The numbers that follow are not calculations or measurements: all are machine-learned estimates of what the specified method would give. Some random noise has been added.

Next is the Sn(100)-on-fluorite-type CaF2(111) interface carrying 3.5 atoms of F per square nanometre (remark: not checked against measurements), where ML-r2SCAN puts the impurity-modified work of separation at 0.31 J/m².
The ML-r2SCAN data give the segregation energy (minimum dopant energy over interface sites minus its energy within the semiconductor) for substitutional Se on the Si site at the buried interface of Y-covered SiGe(001) (remark: an idealized interface) as -3.06 eV.
Based on ML-HSE06, the complex binding energy (sum of the two neutral formation energies minus that of the neutral pair) for As at a site normally held by Al with an extra Au atom between lattice sites as its nearest neighbour in rhombohedral LaAlO3 is estimated at 3.5 eV.
Note that the ML-HSE06 pairwise binding energy for a pair of adjacent defects in ZnS comprising one Br atom in place of a host S atom and a single Na interstitial (remark: all defects neutral) is 1.0 eV.
The ML-HSE06 number for the total cluster binding energy of a vacant site bordered by one Se and one In in substitutional positions in germanium (remark: all defects neutral) is 3.4 eV.
The pair dissociation energy (energy needed to split the neutral pair into isolated neutral defects) for a single Br atom replacing F and one vanadium atom in place of a host Ca atom side by side in fluorite CaF2, according to ML-HSE06, is about 0.56 eV.
The ML-HSE06 data give the binding energy (drop in energy from two distant neutral defects to one neutral pair) for the Mn_i defect and substitutional Se on the As site on neighbouring sites in GaAs as 0.36 eV.
Modelling the Cr (bcc)/Si(001) interface with the Bi_Si substitutional defect (remark: an idealized interface) with ML-r2SCAN, one finds that the segregation energy (negative when the best interface site is more stable than a site inside the semiconductor) is -0.8 eV.
